Within ML-r2SCAN, NbW<sub>3</sub>Fe<sub>8</sub> intermetallic [#156] is found to have an ω<sub>p</sub> of 2.60 eV.
Within ML-r2SCAN, amorphous La67Si25Ta8 oxynitride with 14% N (remark: a learned potential made the glass) is found to have a predicted energy gap including band tails of 3.42 eV.
Within ML-r2SCAN+rVV10, GeO [#194] is found to have a heat of formation of -1.09 eV per atom.
Within ML-r2SCAN, melt-quenched amorphous Al<sub>2</sub>O<sub>3</sub>-MgO-La<sub>2</sub>O<sub>3</sub>-P<sub>2</sub>O<sub>5</sub> (molar ratio 28.1:56.1:10.8:5) (remark: a learned potential made the glass) is found to have an E<sub>form</sub> of -3.12 eV per atom.
Within ML-r2SCAN, Ti<sub>3</sub>TeC<sub>3</sub>S<sub>2</sub>(012) surface [#19] is found to have a work function φ of 4.83 eV.
Within ML-r2SCAN+rVV10, the cesium indium bromide Cs<sub>2</sub>InBr<sub>5</sub> [#123] is found to have an average electron effective mass of 0.48 m₀.
The (10-17) face of gallium silicide GaSi<sub>2</sub> [#166] was studied in ML-r2SCAN, where its E<sub>surf</sub> equals 0.97 J/m².
Within ML-r2SCAN, ScPd<sub>7</sub> intermetallic [#139] is found to have a B<sub>0</sub> of 169 GPa.
Within ML-r2SCAN, the (114) surface of ScTiZnAl [I-4m2] is found to have a work function φ of 3.91 eV.
Within ML-HSE06, Ni incorporated on the Dy sublattice in CuDy3GeSe7 [P6_3] (remark: further charges may be stable; 4f levels left out) is found to have a (+/0) charge transition level above the VBM of 0.01 eV.
La<sub>3</sub>Eu<sub>10</sub>Mg<sub>3</sub>Au<sub>4</sub> intermetallic [#72] was studied in ML-r2SCAN, where its heat of formation equals -0.38 eV per atom.
Within ML-r2SCAN+rVV10, Al<sub>5</sub>Sb<sub>3</sub>Se<sub>3</sub>(013) surface [#25] (from the bulk band edges) is found to have an IP of 5.41 eV.
Within ML-r2SCAN, Sc<sub>5</sub>Si<sub>2</sub>Sn<sub>2</sub>(01-12) surface [#146] is found to have a work function φ of 4.03 eV.
Within ML-r2SCAN+rVV10, the tetragonal LaOF (001)/tetragonal NbO<sub>2</sub> (100) interface (remark: this method failed a lab check) is found to have a work of separation (WoS) of 1.29 J/m².
NbTc<sub>2</sub>Mo<sub>11</sub> intermetallic [#70] was studied in ML-r2SCAN, where its ω<sub>p</sub> equals 6.74 eV.
Within ML-r2SCAN, F-terminated diamond (001) with a WB<sub>2</sub> overlayer is found to have an interface energy per unit area of -2.03 J/m².